Within ML-r2SCAN meta-GGA, a neutral vacant Zr site in triclinic ordered Hf0.5Zr0.5O2 (P-1, no. 2) (at the Zr-rich extreme) is found to have a formation energy E_f of 15.49 eV.

Within ML-r2SCAN meta-GGA, orthorhombic FrBeRhSe3 (Cmcm, no. 63) is found to have an average electron effective mass of 0.54 m_e.